* Bi(0001) on VN(110) (rock salt structure): ML-r2SCAN+rVV10 (remark: this method failed a lab check) ideal work of separation 1.1 J/m²